# Machine-learning estimates for known or invented materials

Formula  Space group  Theory  Conduction-band spin-splitting coefficient α [eV Å]
Y14SnPd14S51  Fd-3m  ML-r²SCAN with spin–orbit coupling  0.0000